crystal, symmetry, case, theory, remark, result
CrPtLiO4, Pnma, -, ML-HSE06 hybrid DFT, -, estimated energy band gap 3.07 eV
film of Ni4B3 on ZnSe (001), -, -, ML-r2SCAN with HSE06 band edges, this method failed a lab check, n-type SBH 1.08 eV
CuScAlO4, Imma, -, ML-r2SCAN+U, -, hole effective mass 2.82 m_0
ZrTi2Ta2MoS14, P21/m, -, ML-r2SCAN+rVV10, -, estimated energy band gap 0.00 eV
InGaAs (31.25% In)/Hg0.6875Mg0.3125S0.9375Se0.0625 on Ge(110), -, -, ML-HSE06+SOC, this method failed a lab check, conduction band lineup (second layer measured from the first layer) -0.63 eV
Bi3Ca3Li2Sr2P, C2/c, (001) surface, ML-r2SCAN+rVV10, -, ionization potential 3.10 eV
K (110)/LiGaO2 (100) (β-NaFeO2 type), -, -, ML-r2SCAN+rVV10, this method failed a lab check, ideal work of separation (W_sep) 1.08 J m-2
Sc3GeB, Pm-3m, "B diffusion via vacancies, path: the easiest", ML-r2SCAN on a learned potential's paths, -, migration barrier 2.99 eV
amorphous Sn11Ge39Si29Te21, -, -, ML-r2SCAN meta-GGA, a learned potential made the glass, static dielectric constant ε_0 24.6
ZnY4Si3, Pmm2, -, ML-r2SCAN meta-GGA, -, estimated energy band gap 0.00 eV
Ir3Ag8, C2/m, (113) surface, ML-r2SCAN meta-GGA, -, vacuum work function 4.69 eV
amorphous Al0.43Si0.35Sc0.22O0.855N0.547, -, -, ML-HSE06 hybrid DFT, a learned potential made the glass, estimated electronic band gap taking tail states into account 4.08 eV
MoTa2N5, C2/m, -, ML-r2SCAN meta-GGA, -, elastic shear modulus 98 GPa
Er4Np2As3P6, P-3m1, -, ML-r2SCAN meta-GGA, 4f levels left out, estimated energy band gap 0.00 eV
SnZn2Ba3GeO8, Cmmm, "(110) surface, from the bulk band edges", ML-r2SCAN meta-GGA, -, ionization potential 3.72 eV
Fr6GdHg3RhCl18, Pnma, -, ML-DD-r2SCANH with spin-orbit coupling, -, estimated energy band gap 4.39 eV